Surrogate-model predictions for possibly hypothetical materials:

AlCoSn$_3$B$_4$Ru$_3$ (space group P$\bar{4}$m2), neutral missing cobalt atom, Co-rich by ML-r2SCAN -> formation enthalpy 1.4 eV
CuGa2SbSe2 (space group I-4m2), neutral Se vacancy, Se-rich by ML-r2SCAN -> formation enthalpy 2.9 eV